Crystal; Symmetry; Case; Functional; Remark; Ionization energy [eV]
ordered Hg₀.₅Mg₀.₅Te(110); Pmc2₁; from the bulk band edges; ML-r2SCAN+rVV10; -; 5.6
Ca₅As₂OS(110); P4/mmm; from the bulk band edges; ML-hybrid DFT (HSE06); -; 2.5
Ba₃Y₂(PO₄)₄(010); P2₁/c; from the bulk band edges; ML-hybrid DFT (HSE06); -; 7.1
ordered Si₁.₅Ge₁.₅Ni₂S₈(100); C2/m; from the bulk band edges; ML-hybrid DFT (HSE06); -; 6.7
lanthanum copper antimonide (La₃Cu₃Sb₄); I4̄3d; (100) face, from the bulk band edges; ML-r2SCAN+rVV10; -; 3.8
Ba₂Ca₆MgMn₂S₁₁(010); Pc; from the bulk band edges; ML-hybrid DFT (HSE06); -; 5.3
CoBi₃Sb₆Te₁₃(110); F4̄3m; from the bulk band edges; ML-r2SCAN+rVV10; -; 4.8
CoIr₂SeS₃(101̄4); R3̄m; from the bulk band edges; ML-r2SCAN+rVV10; -; 5.5
PdGa24B7N32; P1; (-311) surface, from the bulk band edges; ML-DFT (r2SCAN); -; 5.3
beryllium tin arsenide (BeSnAs₂); I4̄2d; (110) face, from the bulk band edges; ML-DFT (r2SCAN); -; 5.1
Sn₃O₃N₂(100); Cmcm; from the bulk band edges; ML-DFT (r2SCAN); -; 6.2
lanthanum niobium sulfide (LaNb₃S₆); P6₃/mcm; (112̄0) face, from the bulk band edges; ML-hybrid DFT (HSE06); -; 4.6
La2O2Te; I4/mmm; (001) surface, from the bulk band edges; ML-DFT (r2SCAN); -; 6.1
Pb3As2S8; R-3c; (10-17) surface, from the bulk band edges; ML-hybrid DFT (HSE06); -; 6.1
ordered Ge₀.₀₆₂₅Si₀.₉₃₇₅C(100); Pmm2; from the bulk band edges; ML-hybrid DFT (HSE06); -; 6.2
barium hafnium sulfide (Ba₂HfS₄); I4/mmm; (001) face, from the bulk band edges; ML-hybrid DFT (HSE06); -; 4.9
C₈H₂₀N₁₄Ni(001); P1̄; from the bulk band edges; ML-r2SCAN+rVV10; -; 4.7
ordered In₀.₅Al₀.₅Sb(011̄8); R3m; from the bulk band edges; ML-hybrid DFT (HSE06); -; 4.9
Sn₂H₃CPO₃Cl₂(011̄); P1̄; from the bulk band edges; ML-r2SCAN+rVV10; -; 6.4
cobalt tantalate(101); C2; from the bulk band edges; ML-hybrid DFT (HSE06); -; 7.9
strontium scandium gallium selenide (Sr₂ScGaSe₅); Cmc2₁; (010) face, from the bulk band edges; ML-hybrid DFT (HSE06); -; 6.6
Nd3FeO7; Cmcm; (001) surface, from the bulk band edges; ML-hybrid DFT (HSE06); 4f levels left out; 6.5
strontium dysprosium nickel oxide (SrDy₂NiO₅); Immm; (010) face, from the bulk band edges; ML-r2SCAN+U; 4f levels left out; 5.7
manganese antimonate(101̄); C2/m; from the bulk band edges; ML-DFT (r2SCAN); -; 6.1